A fitted model's guesses for known or invented materials

With ML-r²SCAN, we obtain for Ag4AuNi (space group Cmmm) an elastic constant C33 of 153 GPa.
Calculations on Ra4Be3H14 (space group P-62m) with ML-r²SCAN yield an elastic constant C33 of 67 GPa.
With ML-r²SCAN, we obtain for W4MgSiC2 (space group P-6m2) an elastic constant C33 of 329 GPa.
Calculations on SrRhCuZn (space group R3m) with ML-r²SCAN yield an elastic constant C33 of 92 GPa.
Calculations on Mg3PdAu4 (space group P4/mmm) with ML-r²SCAN yield an elastic constant C33 of 131 GPa.
Calculations on dirubidium selenate (space group R-3) with ML-r²SCAN yield an elastic constant C33 of 48 GPa.
Calculations on BaMnRuO6 (space group P312) with ML-r2SCAN+U yield an elastic constant C33 of 113 GPa.
With ML-r²SCAN, we obtain for Te4MgAg5 (space group P4/mmm) an elastic constant C33 of 72 GPa.
Calculations on In4Ga25Ag6 (space group R-3m) with ML-r²SCAN yield an elastic constant C33 of 93 GPa.
With ML-r2SCAN+rVV10, we obtain for La6Be5Al2ZnTe18 (space group C2) an elastic constant C33 of 74 GPa.
With ML-r²SCAN, we obtain for NiCoPt (space group P4mm) an elastic constant C33 of 301 GPa.
Calculations on Rb2S (space group P63/mmc) with ML-r2SCAN+rVV10 yield an elastic constant C33 of 38 GPa.
With ML-r²SCAN, we obtain for TlOs2Si2 (space group I4/mmm) an elastic constant C33 of 112 GPa.
Calculations on La4Y2Ir6Pd9 (space group P3m1) with ML-r²SCAN yield an elastic constant C33 of 233 GPa.
Calculations on CuNiS2 (space group I-42d) with ML-r²SCAN yield an elastic constant C33 of 118 GPa.
Calculations on W5Te8 (space group C2/m) with ML-r²SCAN yield an elastic constant C33 of 101 GPa.
Calculations on CsAl7 (space group R-3m) with ML-r²SCAN yield an elastic constant C33 of 78 GPa.
Calculations on Sc6Al2Ga5Fe8Ni6 (space group P4/mmm) with ML-r²SCAN yield an elastic constant C33 of 173 GPa.
With ML-r2SCAN+rVV10, we obtain for Ta3Sb4 (space group P63/m) an elastic constant C33 of 181 GPa.
With ML-r²SCAN, we obtain for Ca5Hg4Ge4BiAs2P8 (space group P-1) an elastic constant C33 of 76 GPa.
Calculations on Mg2ZnSiSe2S2 (space group C2) with ML-r²SCAN yield an elastic constant C33 of 83 GPa.
Calculations on HfIn6Sn (space group P4/mmm) with ML-r²SCAN yield an elastic constant C33 of 74 GPa.
With ML-r²SCAN, we obtain for LaCo3Zn (space group I4mm) an elastic constant C33 of 135 GPa.
Calculations on La2IrGa3 (space group Fmmm) with ML-r²SCAN yield an elastic constant C33 of 119 GPa.